1. amorphous Si75Bi12Fe7Al6 oxide: ML-r2SCAN with HSE06's shift (remark: a learned potential made the glass; this method failed a lab check) predicted Tauc gap 4.9 eV
2. Br2 H18 Mg1 Mn10 O8 in No. 14: ML-r2SCAN+rVV10 bulk modulus 38 GPa
3. film of P6₃/mmc Mg(0001) on R3̄ MgPdF₆(011̄2): ML-r2SCAN+rVV10 with HSE06 band edges (remark: this method failed a lab check) electron barrier 0.9 eV
4. non-crystalline Si₀.₉₁La₀.₀₉O₁.₄₄₆N₀.₃₃₉: ML-r²SCAN (remark: a learned potential made the glass) static dielectric constant 6.3
5. B1 Fe2 in No. 140, (101) surface: ML-r²SCAN work function 4.1 eV
6. Ca1 Ge3 Li1 Sr1 in No. 69, neutral point defect Vac_Sr, Sr-rich limit: ML-r²SCAN formation energy 3.1 eV
7. GaP₀.₃₁₂₅As₀.₆₈₇₅/Si, strained to Si (001): ML-HSE06 + spin-orbit coupling (remark: this method failed a lab check) electron barrier from the first layer into the second -0.4 eV
8. B2 S6 Sr3 in No. 15: ML-r²SCAN static dielectric constant 9